Values estimated by a neural network for known or invented materials

We ran ML-r2SCAN+rVV10 with HSE06 band edges on an orthorhombic nickel germanide (001) contact on rhombohedral lanthanum aluminate (01-12), lattice match 3 (remark: this method failed a lab check) and found that its barrier height ΦBn is 2.25 eV.
When a β-Ta2N (10-10) contact on tetragonal Ba2OTe (001) is calculated with ML-r2SCAN+rVV10 with HSE06 band edges (remark: this method failed a lab check), the barrier height ΦBn is 0.21 eV.
We ran ML-r2SCAN+rVV10 with HSE06 band edges on a hexagonal hafnium (0001) contact on tetragonal barium peroxide (001) (remark: this method failed a lab check) and found that its barrier height ΦBn is 1.88 eV.
We ran ML-r2SCAN+rVV10 with HSE06 band edges on a hexagonal palladium silicide (10-10) contact on rhombohedral barium titanate (11-20) (remark: this method failed a lab check) and found that its barrier height ΦBn is 0.20 eV.
We ran ML-r2SCAN+rVV10 with HSE06 band edges on a tetragonal copper dialuminide (110) contact on rhombohedral indium monoselenide (0001), lattice match 2 (remark: this method failed a lab check) and found that its barrier height ΦBn is -0.21 eV.
We ran ML-r2SCAN+rVV10 with HSE06 band edges on a trigonal discandium carbide (0001) contact on orthorhombic Li2PdO2 (001) (remark: this method failed a lab check) and found that its barrier height ΦBn is 1.08 eV.
When Fm-3m NiSi2(111) on Pm-3m LaAlO3(110) is calculated with ML-r2SCAN+rVV10 with HSE06 band edges (remark: this method failed a lab check), the barrier height ΦBn is 0.61 eV.
When C2/m NbSb2(20-1) on P63mc AlN(10-10) is calculated with ML-r2SCAN+rVV10 with HSE06 band edges (remark: this method failed a lab check), the barrier height ΦBn is 2.78 eV.
When a tetragonal PdHg (101) contact on tetragonal lead titanate (100) is calculated with ML-r2SCAN+rVV10 with HSE06 band edges (remark: this method failed a lab check), the barrier height ΦBn is 0.85 eV.
We ran ML-r2SCAN+rVV10 with HSE06 band edges on a tetragonal yttrium tetraboride (100) contact on monoclinic arsenic triselenide (010) (remark: this method failed a lab check) and found that its barrier height ΦBn is 1.10 eV.
We ran ML-r2SCAN+rVV10 with HSE06 band edges on a cubic ruthenium aluminide (100) contact on cubic MgSe2 (100) (remark: this method failed a lab check) and found that its barrier height ΦBn is 1.55 eV.
When Fm-3m Ag(100) on I4/m Ga2Te5(100), fit 2 is calculated with ML-r2SCAN+rVV10 with HSE06 band edges (remark: this method failed a lab check), the barrier height ΦBn is 0.69 eV.
We ran ML-r2SCAN+rVV10 with HSE06 band edges on a cubic iridium (110) contact on orthorhombic GeAsSe (001), lattice match 2 (remark: this method failed a lab check) and found that its barrier height ΦBn is 1.20 eV.
When a hexagonal dihafnium sulfide (0001) contact on cubic boron arsenide (110) is calculated with ML-r2SCAN+rVV10 with HSE06 band edges (remark: this method failed a lab check), the barrier height ΦBn is 1.20 eV.
When a L10 platinum manganese (001) contact on tetragonal magnesium hydride (110), lattice match 4 is calculated with ML-r2SCAN+rVV10 with HSE06 band edges (remark: this method failed a lab check), the barrier height ΦBn is 1.77 eV.
When a hexagonal magnesium (0001) contact on orthorhombic Te2SO7 (110) is calculated with ML-r2SCAN+rVV10 with HSE06 band edges (remark: this method failed a lab check), the barrier height ΦBn is 1.93 eV.
When a hexagonal lanthanum (0001) contact on orthorhombic LaOS (111), lattice match 2 is calculated with ML-r2SCAN+rVV10 with HSE06 band edges (remark: this method failed a lab check), the barrier height ΦBn is 0.72 eV.
When Fm-3m Al(110) on C2/m HgCdO2(100) is calculated with ML-r2SCAN+rVV10 with HSE06 band edges (remark: this method failed a lab check), the barrier height ΦBn is -0.09 eV.
When a hexagonal ruthenium (10-10) contact on hexagonal gallium nitride (11-20), lattice match 2 is calculated with ML-r2SCAN+rVV10 with HSE06 band edges (remark: this method failed a lab check), the barrier height ΦBn is 1.27 eV.
We ran ML-r2SCAN+rVV10 with HSE06 band edges on a cubic rhodium silicide (100) contact on cubic copper tantalum sulfide (100) (remark: this method failed a lab check) and found that its barrier height ΦBn is 1.15 eV.
We ran ML-r2SCAN+rVV10 with HSE06 band edges on a hexagonal hafnium (10-10) contact on rhombohedral Sb2TeSe2 (0001) (remark: this method failed a lab check) and found that its barrier height ΦBn is -0.06 eV.
We ran ML-r2SCAN+rVV10 with HSE06 band edges on a cubic cobalt disilicide (110) contact on trirutile zinc antimonate (100) (remark: this method failed a lab check) and found that its barrier height ΦBn is -0.42 eV.
We ran ML-r2SCAN+rVV10 with HSE06 band edges on a fcc palladium (100) contact on hexagonal perovskite Ba5Ta4O15 (0001) (remark: this method failed a lab check) and found that its barrier height ΦBn is 1.14 eV.
When a L12 ScRh3 (110) contact on PbFCl-type lanthanum fluorosulfide (001) is calculated with ML-r2SCAN+rVV10 with HSE06 band edges (remark: this method failed a lab check), the barrier height ΦBn is -0.04 eV.
We ran ML-r2SCAN+rVV10 with HSE06 band edges on an orthorhombic vanadium monoboride (010) contact on monoclinic barium bismuthate (010) (remark: this method failed a lab check) and found that its barrier height ΦBn is -0.37 eV.
When an orthorhombic CaAg (010) contact on tetragonal lead titanate (100) is calculated with ML-r2SCAN+rVV10 with HSE06 band edges (remark: this method failed a lab check), the barrier height ΦBn is 0.18 eV.
When Cmcm CaAg(010) on Pnma YF3(010) is calculated with ML-r2SCAN+rVV10 with HSE06 band edges (remark: this method failed a lab check), the barrier height ΦBn is 2.03 eV.
When an orthorhombic dinickel germanide (001) contact on hexagonal tungsten diselenide (0001) is calculated with ML-r2SCAN+rVV10 with HSE06 band edges (remark: this method failed a lab check), the barrier height ΦBn is 0.59 eV.
When a rock-salt indium monotelluride (100) contact on cubic copper tantalum sulfide (110) is calculated with ML-r2SCAN+rVV10 with HSE06 band edges (remark: this method failed a lab check), the barrier height ΦBn is 1.72 eV.
When a tetragonal Ta2Ni (110) contact on monoclinic hexaindium heptasulfide (100) is calculated with ML-r2SCAN+rVV10 with HSE06 band edges (remark: this method failed a lab check), the barrier height ΦBn is 0.13 eV.
When a cubic LaRh2 (111) contact on rhombohedral iridium trifluoride (01-12) is calculated with ML-r2SCAN+rVV10 with HSE06 band edges (remark: this method failed a lab check), the barrier height ΦBn is 2.23 eV.
We ran ML-r2SCAN+rVV10 with HSE06 band edges on I4/mcm Ta5Si3(110) on R-3c GaF3(10-14) (remark: this method failed a lab check) and found that its barrier height ΦBn is 1.47 eV.